Surrogate-model predictions

Compound, Theory, Remark, Result
cubic RuSi (110) with a L21 Co2FeAl (110) overlayer, surrogate r2SCAN+rVV10, this method failed a lab check: work of separation, ideal work of separation (W_sep) 4.18 J/m²
TiAl (101) coating on Nb2O5 (111), surrogate r2SCAN+rVV10, this method failed a lab check: a work of adhesion's change between two substrates, separation work 2.27 J/m²
cubic ScSb (100) with a pyrite-type PdAs2 (100) overlayer, surrogate r2SCAN+rVV10, -, ideal work of separation (W_sep) 1.33 J/m²
FeB-type ZrGe (001) with a hexagonal Re (10-11) overlayer, surrogate r2SCAN+rVV10, -, ideal work of separation (W_sep) 3.97 J/m²
I4/mmm MoSi2(101) on Pm-3m TmIn3(111), surrogate r2SCAN+rVV10, -, ideal work of separation (W_sep) 2.22 J/m²
tetragonal AgGaS2 (101) with a Heusler Co2MnGe (110) overlayer, surrogate r2SCAN+rVV10, this method failed a lab check: work of separation, ideal work of separation (W_sep) 1.68 J/m²
Pm-3m BaMoO3(100) on P4/mmm BaNb7O9(001), surrogate r2SCAN+rVV10, -, ideal work of separation (W_sep) 3.08 J/m²
hcp Os (10-10) with a bcc Mo (100) overlayer, surrogate r2SCAN+rVV10, -, ideal work of separation (W_sep) 5.83 J/m²
Pnma GdScO3(100) on R3m MoS2(0001), surrogate r2SCAN+rVV10, -, ideal work of separation (W_sep) 0.45 J/m²
P-3m1 Ni2In3(10-10) on Pm-3m CuAu3(110), surrogate r2SCAN+rVV10, -, ideal work of separation (W_sep) 2.66 J/m²
Fm-3m Au(110) on P3121 IrGe4(10-11), surrogate r2SCAN+rVV10, -, ideal work of separation (W_sep) 2.03 J/m²
orthorhombic AgCuS (110) with a cubic Ge (100) overlayer, surrogate r2SCAN+rVV10, -, ideal work of separation (W_sep) 1.61 J/m²
cubic SrTl (100) with a TaN (11-20) (P-62m) overlayer, surrogate r2SCAN+rVV10, -, ideal work of separation (W_sep) 2.67 J/m²
hexagonal MgTe (10-10) with a cubic NbC (100) overlayer, surrogate r2SCAN+rVV10, this method failed a lab check: work of separation, ideal work of separation (W_sep) 0.67 J/m²
orthorhombic ThS2 (100) with a bcc V (110) overlayer, surrogate r2SCAN+rVV10, this method failed a lab check: work of separation, ideal work of separation (W_sep) 2.43 J/m²
Pm-3m Ti3AlN(110) on Fm-3m Co2FeAl(110), surrogate r2SCAN+rVV10, -, ideal work of separation (W_sep) 4.6 J/m²
trigonal Tm2O2S (0001) with a rock-salt NdSb (100) overlayer, surrogate r2SCAN+rVV10, this method failed a lab check: work of separation, ideal work of separation (W_sep) 1.13 J/m²
tetragonal BPO4 (100) with a B2 TiRe (100) overlayer, surrogate r2SCAN+rVV10, this method failed a lab check: work of separation, ideal work of separation (W_sep) 1.06 J/m²
perovskite LaLuO3 (100) with a spinel Co3O4 (110) overlayer, surrogate r2SCAN+rVV10, -, ideal work of separation (W_sep) 2.59 J/m²
tetragonal Si3Ge (112) [diamond structure (110)] with a half-Heusler HoNiSb (110) overlayer, surrogate r2SCAN+rVV10, -, ideal work of separation (W_sep) 2.14 J/m²
hexagonal Hf2S (10-12) with an orthorhombic ZrSi (111) overlayer, surrogate r2SCAN+rVV10, -, ideal work of separation (W_sep) 2.97 J/m²
orthorhombic CaSc2O4 (001) with a CsCl-type YbIn (110) overlayer, surrogate r2SCAN+rVV10, this method failed a lab check: work of separation, ideal work of separation (W_sep) 1.38 J/m²
AlB2-type YSi2 (10-11) with a cubic LaCd (110) overlayer, surrogate r2SCAN+rVV10, -, ideal work of separation (W_sep) 2.05 J/m²
hexagonal LaGa2 (0001) with a WC-type MoP (0001) overlayer, surrogate r2SCAN+rVV10, -, ideal work of separation (W_sep) 3.92 J/m²
rhombohedral BaTiF6 (10-10) with a cubic BaS (100) overlayer, surrogate r2SCAN+rVV10, -, ideal work of separation (W_sep) 0.3 J/m²
P63/mmc Tc(0001) on I41/a BaMoO4(001), surrogate r2SCAN+rVV10, this method failed a lab check: work of separation, ideal work of separation (W_sep) 1.17 J/m²
orthorhombic InVO4 (010) with a CaFe2O4-type SrIn2O4 (100) overlayer, surrogate r2SCAN+rVV10, -, ideal work of separation (W_sep) 1.65 J/m²
R-3m CdCl2(0001) on C2/c NdNbO4(22-1), surrogate r2SCAN+rVV10, -, ideal work of separation (W_sep) 0.56 J/m²
tetragonal Cu2ZnGeSe4 (001) with a cubic SrF2 (110) overlayer, surrogate r2SCAN+rVV10, -, ideal work of separation (W_sep) 0.38 J/m²
RuAl (110) coating on PtSi (210), surrogate r2SCAN+rVV10, "this method has passed no lab check, and failed one on pairs that react", separation work 3.11 J/m²
tetragonal Zr3GeO8 (001) with a B2 HoRh (100) overlayer, surrogate r2SCAN+rVV10, this method failed a lab check: work of separation, ideal work of separation (W_sep) 3.06 J/m²
tetragonal Ta2Si (112) with a hexagonal Ti (0001) overlayer, surrogate r2SCAN+rVV10, -, ideal work of separation (W_sep) 4.83 J/m²